Learned estimates of DFT results for real and hypothetical materials (not first-principles results)

With ML-r²SCAN+rVV10, we obtain for CdH28C12I2N20 (Pnnm) a gap slope with pressure of -31 meV/GPa.
With ML-r²SCAN, we obtain for InO₃Sc (Pnma) a gap slope with pressure of 39 meV/GPa.
Calculations on NiO₆TaTi (P4₂nm) with ML-r²SCAN+U yield a gap slope with pressure of 23 meV/GPa.
With ML-r²SCAN, we obtain for Cs₂F₄Ge (P2₁/m) a gap slope with pressure of -10 meV/GPa.
With ML-r²SCAN, we obtain for Cu2CoIn2S5 (Cm) a gap slope with pressure of 7 meV/GPa.
With ML-r²SCAN+rVV10, we obtain for Sr2SnSe2S2 (P21/m) a gap slope with pressure of -22 meV/GPa.
With ML-r²SCAN, we obtain for BiO₅Ra₂Rb (Immm) a gap slope with pressure of 48 meV/GPa.
Calculations on Ca₄Mo₂O₁₉Sb₂V₂ (P1̄) with ML-r²SCAN yield a gap slope with pressure of -7 meV/GPa.